TaAlMn [P6₃/mmc, no. 194] — ML-estimated C12: 64 GPa